Machine-learning estimates, not calculations

ML-r²SCAN+rVV10 gives Pm-3m NbIr3(110) on P4/mmm TiAl(101) a work of separation (WoS) of 5.28 J/m^2.

ML-r²SCAN+rVV10 gives a film of C2/m Y2Si2O7(110) on Immm K2PtS2(011) a work of separation (WoS) of 0.97 J/m^2.

ML-r²SCAN+rVV10 predicts that a film of P4/nmm BaHCl(001) on F-43m InAs(110) has a work of separation (WoS) of 0.25 J/m^2.

ML-r²SCAN+rVV10 predicts that P-6m2 WN(10-10) on I4/mmm Pr2O2Te(101) (remark: this method failed a lab check: work of separation) has a work of separation (WoS) of 0.88 J/m^2.

ML-r²SCAN+rVV10 predicts that a film of Pnma SrRuO3(100) on Fd-3m LaRu2(110) has a work of separation (WoS) of 3.46 J/m^2.

ML-r²SCAN+rVV10 gives the RuAl(110)/LaOBr(001) interface (remark: this method failed a lab check: a work of adhesion's change between two substrates) an interfacial cleavage energy of 0.48 J/m^2.

ML-r²SCAN+rVV10 predicts that a film of P-42_1c Pd4Se(001) on F-43m GaP(110) (remark: this method failed a lab check: work of separation) has a work of separation (WoS) of 2.56 J/m^2.

ML-r²SCAN+rVV10 predicts that a film of P2_13 PtAl(100) on Pnma MoGe2(101) has a work of separation (WoS) of 2.66 J/m^2.

ML-r²SCAN+rVV10 predicts that a film of P6_3/mmc Ru(10-10) on Pnnm PtGe2(101) has a work of separation (WoS) of 3.68 J/m^2.

ML-r²SCAN+rVV10 gives a film of P6_3/mmc WSe2(0001) on R-3m RbLaS2(10-14) a work of separation (WoS) of 0.34 J/m^2.

ML-r²SCAN+rVV10 gives a film of C2/m MgV2O6(001) on P4_2/mnm FeF2(001) a work of separation (WoS) of 0.81 J/m^2.

ML-r²SCAN+rVV10 predicts that a film of Pbam PbZrO3(001) on I-4 ZnGa2Te4(001) has a work of separation (WoS) of 1.05 J/m^2.

ML-r²SCAN+rVV10 predicts that the CuZn(110)/N-terminated Ta2N(0001) interface (remark: this method has passed no lab check, and failed one on pairs that react) has an interfacial cleavage energy of 1.84 J/m^2.

ML-r²SCAN+rVV10 predicts that Im-3m K(111) on P63/mmc LiNbO2(0001) (remark: this method failed a lab check: work of separation) has a work of separation (WoS) of 0.38 J/m^2.

ML-r²SCAN+rVV10 gives a film of I4/mmm In(110) on I4/mcm CuAl2(101) a work of separation (WoS) of 1.54 J/m^2.

ML-r²SCAN+rVV10 gives a film of I-4 Ni3P(110) on Fm-3m NaI(100) (remark: this method failed a lab check: work of separation) a work of separation (WoS) of 0.52 J/m^2.